This document contains no calculations or measurements, only machine-learned estimates of what each named method would give. Some random noise has been added.

Based on surrogate HSE06 hybrid DFT, the binding energy (positive = bound) for neutral defects for a defect pair of substitutional Si and substitutional Te (Si$_{\mathrm{Ge}}$–Te$_{\mathrm{Ge}}$) in diamond-cubic germanium (Fd$\bar{3}$m) is estimated at 0.7 eV.
Checked the surrogate r2SCAN meta-GGA minimum segregation energy (interface minus semiconductor interior, at the most favourable site) for the Ta2Si/Si(001) interface with Be substituting for Si (remark: an idealized interface) and got about -2.4 eV.
The surrogate HSE06 hybrid DFT data give the binding energy (positive if they attract) (between neutral defects) for Ba on Sc's site next to interstitial O in cubic Sc2O3 (Ia-3) as about 0.7 eV.
Note on the Cl-vacancy pair (Cl_i–V_O) in zircon (O4SiZr): E_bind (energy cost of separating the pair) for neutral pair from neutral constituents with surrogate HSE06 hybrid DFT is about 9.25 eV.
Property: complex binding energy for neutral pair from neutral constituents (positive if bound); system: As on Ga's site next to interstitial Ti in zinc-blende GaSb (F-43m); surrogate HSE06 hybrid DFT value: about 1.2 eV.
We consider a calcium–rhenium defect pair (Ca_Ti–Re_Sr) in antiferrodistortive strontium titanate, for which the surrogate HSE06 hybrid DFT binding energy (positive if they attract) (between neutral defects) is 3.92 eV.
Note that the surrogate HSE06 hybrid DFT binding energy (positive if they attract) (between neutral defects) for a defect pair of a N dopant on a P site and a Zr dopant on an In site in ZB InP is 1.2 eV.
For Mo(110) on rhombohedral perovskite-structured LaAlO3(10-10) with 3.6e14 B atoms per square centimetre between them (remark: this method failed a lab check: a work of adhesion's change between two substrates), the surrogate r2SCAN+rVV10 impurity-modified work of separation is 1.7 J/m2.
Method: surrogate r2SCAN+rVV10; property: relaxed separation energy per unit area; structure: Si3N4(0001) (β-silicon nitride type) coated with Sn(100), with an amount of C equivalent to 0.81 ML at the boundary (remark: this method failed its lab check); value: 0.4 J/m2.
The interfacial work of separation that surrogate r2SCAN+rVV10 assigns to the interface between Al(111) and B-terminated aluminium diboride-structured AlB2(0001) containing H at 10.7 atoms per nm² (remark: this method has passed no lab check, and failed one on pairs that react) is about 1.31 J/m2.
